# Properties predicted by machine learning for possibly hypothetical materials (not simulated directly)

With ML-r²SCAN, we obtain for TiPt on amorphous HfO2 (remark: a learned potential made the glass) a unrelaxed work of separation of 3.4 J/m².

Calculations on amorphous SiO2/HfO2 with an oxide layer of 50% B and 50% Eu with ML-r²SCAN (remark: a learned potential made the glass; this method failed a lab check; the HfO2 is largely crystalline) yield a threshold shift of -0.34 V.

Calculations on Ti3V on amorphous HfO2 with 7 O/nm² between them with ML-r²SCAN (remark: a learned potential made the glass) yield a unrelaxed work of separation of 3.4 J/m².

Calculations on amorphous Ge<sub>41</sub>P<sub>42</sub>S<sub>17</sub> with ML-r2SCAN+rVV10 (remark: a learned potential made the glass) yield a Young's modulus of 51 GPa.

With ML-r2SCAN with HSE06's shift, we obtain for amorphous (ZrO<sub>2</sub>)<sub>0.74</sub>(La<sub>2</sub>O<sub>3</sub>)<sub>0.156</sub>(HfO<sub>2</sub>)<sub>0.104</sub> (remark: a learned potential made the glass; this method failed a lab check) a predicted Tauc gap of 5.2 eV.

Calculations on Ca<sub>16</sub>Ti<sub>2</sub>Pd<sub>7</sub>Se<sub>28</sub>Br<sub>2</sub>O<sub>5</sub> (Imm2, no. 44) with ML-r2SCAN0 yield an electronic permittivity of 7.1.

Calculations on the Sb<sub>Se</sub> defect in Na<sub>2</sub>PtSe<sub>2</sub> (Cmc2<sub>1</sub>, no. 36) with ML-r2SCAN with HSE06 band edges (remark: further charges may be stable) yield a transition level above valence band (+1/0) of 0.2 eV.

With ML-r²SCAN, we obtain for YCo<sub>3</sub>SbC<sub>5</sub> (I4/mcm, no. 140) a predicted band gap of 0.0 eV.